Estimates, from a fitted model

# ML-estimated Young's modulus [GPa]; ML-estimated nanoindentation hardness [gigapascals]; ML-estimated thermal conductivity [W/(cm K)]; ML-estimated volume per atom [Å³/atom]; ML-estimated Debye temperature θ_D [kelvin]
Ti0.4W0.6C: 515, 30, 0.31, 10.27, 640
CoSb8H4C4: 53, 4.2, 0.036, 19.09, 240
HfPr3: 49.9, 0.71, 0.10, 31.1, 160
NbTiZrHfC4: 442, 27, 0.23, 11.81, 660
La2Ru (Pmmn, no. 59): 39.6, 1.8, 0.031, 28.8, 150
MgCo2GeSb2: 140, 6.0, 0.19, 18.00, 330
EuAl1.1Ni3.9 (P6/mmm, no. 191): 148, 5.9, 0.19, 14.57, 330
Sn3CuBa: 67, 2.3, 0.32, 26.6, 230
Hf2Ca2Y2N: 73, 2.6, 0.034, 26.1, 240
Pd5Al8: 181, 11, 0.75, 15.80, 430
KBr3H12N2: 20.0, 0.71, 0.011, 13.13, 240
Mo2O: 223, 10, 0.18, 12.32, 400
Hf1.2Zr0.8SnGe: 162, 4.7, 0.12, 20.1, 290
MoNbTi: 152, 4.2, 0.28, 16.87, 340
Tb2Fe1.2Co0.8Si2C: 189, 7.9, 0.031, 15.76, 400
AgGe2: 70, 3.0, 0.22, 19.46, 250
DyBPt: 130, 8, 0.15, 15.97, 260
In4Ba3: 42.7, 1.8, 0.033, 35.6, 170
NbMnLu3O9: 209, 10, 0.017, 11.70, 420
CrMg3N4: 157, 9, 0.12, 12.02, 630
Tb0.92Er0.08: 57, 0.63, 0.066, 31.7, 170
P6Co23: 201, 6.0, 0.057, 11.05, 400
RhB2: 302, 17, 0.49, 8.92, 590
Re0.33Mo0.67C (Fm-3m, no. 225): 570, 25, 0.38, 10.24, 670